Properties predicted by machine learning for real and hypothetical materials (not simulated directly)

Cs₄K₆Ca₂Si₃Te₆Se₇ (space group P1̄) by ML-r²SCAN+SOC -> valence-band spin splitting Δv 0.00 meV